{"formula": "triclinic C12H12Cl3Bi2Sb", "sg": "P-1", "xc": "ML-r2SCAN+rVV10", "predicted derivative of the band gap with respect to ln V [eV]": 2.0}
{"formula": "monoclinic aluminum niobate (AlNbO4)", "sg": "P2/c", "xc": "ML-r2SCAN", "predicted derivative of the band gap with respect to ln V [eV]": -2.1}
{"formula": "orthorhombic Sn4SeSO6", "sg": "Amm2", "xc": "ML-r2SCAN+rVV10", "predicted derivative of the band gap with respect to ln V [eV]": 1.0}
{"formula": "rhombohedral Ag7Hf6F31", "sg": "R-3", "xc": "ML-r2SCAN", "predicted derivative of the band gap with respect to ln V [eV]": -0.1}
{"formula": "Li4WO5", "sg": "P-1", "xc": "ML-r2SCAN", "predicted derivative of the band gap with respect to ln V [eV]": 0.0}
{"formula": "PdSi64", "sg": "P-43m", "xc": "ML-r2SCAN", "predicted derivative of the band gap with respect to ln V [eV]": 1.2}
{"formula": "monoclinic Ca2ScAlTe4", "sg": "P2/m", "xc": "ML-r2SCAN+rVV10", "predicted derivative of the band gap with respect to ln V [eV]": 3.3}
{"formula": "monoclinic Na3TbMo2O6", "sg": "C2/m", "xc": "ML-r2SCAN+U", "remark": "4f levels left out", "predicted derivative of the band gap with respect to ln V [eV]": -5.4}
{"formula": "monoclinic Ba3Cr2Cd3CuIrO13", "sg": "C2/c", "xc": "ML-r2SCAN+U", "predicted derivative of the band gap with respect to ln V [eV]": 0.5}
{"formula": "monoclinic SrY2PtO6", "sg": "P21/c", "xc": "ML-r2SCAN", "predicted derivative of the band gap with respect to ln V [eV]": -2.4}
{"formula": "tetragonal Ag2GaAlS4", "sg": "I-4", "xc": "ML-r2SCAN", "predicted derivative of the band gap with respect to ln V [eV]": -3.7}
{"formula": "C6H6Re2N2O", "sg": "P1", "xc": "ML-r2SCAN+rVV10", "predicted derivative of the band gap with respect to ln V [eV]": 1.2}
{"formula": "zinc-blende thallium phosphide", "xc": "ML-r2SCAN", "predicted derivative of the band gap with respect to ln V [eV]": -5.2}
{"formula": "rhombohedral MnCrF6", "sg": "R-3", "xc": "ML-r2SCAN+U", "predicted derivative of the band gap with respect to ln V [eV]": -0.1}
{"formula": "Tl2Ga2TeS3", "sg": "C2", "xc": "ML-r2SCAN", "predicted derivative of the band gap with respect to ln V [eV]": 1.8}
{"formula": "NiSi64", "sg": "P-43m", "xc": "ML-r2SCAN", "predicted derivative of the band gap with respect to ln V [eV]": 1.3}
{"formula": "triclinic S16H20Cu2SrN2O22", "sg": "P-1", "xc": "ML-r2SCAN+rVV10", "predicted derivative of the band gap with respect to ln V [eV]": 0.0}
{"formula": "orthorhombic Ca3AlN3", "sg": "Cmce", "xc": "ML-r2SCAN", "predicted derivative of the band gap with respect to ln V [eV]": -1.8}
{"formula": "monoclinic Sr3NbV2O9", "sg": "P2", "xc": "ML-r2SCAN+U", "predicted derivative of the band gap with respect to ln V [eV]": 2.4}
{"formula": "tetragonal sodium nitrite (NaNO2)", "sg": "P42/ncm", "xc": "ML-r2SCAN+rVV10", "predicted derivative of the band gap with respect to ln V [eV]": 1.4}
{"formula": "Ru2ZrSi", "sg": "Fm-3m", "xc": "ML-r2SCAN", "predicted derivative of the band gap with respect to ln V [eV]": -0.6}
{"formula": "hexagonal Ba2CrSbSe5", "sg": "P63/mmc", "xc": "ML-r2SCAN+rVV10", "predicted derivative of the band gap with respect to ln V [eV]": 1.0}
{"formula": "Al2Te5", "sg": "Cmc21", "xc": "ML-r2SCAN+rVV10", "predicted derivative of the band gap with respect to ln V [eV]": 0.9}
{"formula": "orthorhombic Sr4Ca3Te8", "sg": "Pnma", "xc": "ML-r2SCAN+rVV10", "predicted derivative of the band gap with respect to ln V [eV]": 1.9}
{"formula": "cubic SnB3O6", "sg": "Pa-3", "xc": "ML-r2SCAN", "predicted derivative of the band gap with respect to ln V [eV]": -0.3}
{"formula": "monoclinic CuFe2F8", "sg": "P21/c", "xc": "ML-r2SCAN", "predicted derivative of the band gap with respect to ln V [eV]": 1.1}
{"formula": "monoclinic Na2Co(SeO3)2", "sg": "C2/m", "xc": "ML-r2SCAN+U", "predicted derivative of the band gap with respect to ln V [eV]": 0.6}
{"formula": "tetragonal CaBiSe2F", "sg": "P4/nmm", "xc": "ML-r2SCAN+rVV10", "predicted derivative of the band gap with respect to ln V [eV]": 1.7}
{"formula": "triclinic Cs6FeSiP2O11", "sg": "P-1", "xc": "ML-r2SCAN+U", "predicted derivative of the band gap with respect to ln V [eV]": -2.0}
{"formula": "AgHg2AlTe4", "sg": "I-42m", "xc": "ML-r2SCAN+rVV10", "predicted derivative of the band gap with respect to ln V [eV]": -3.4}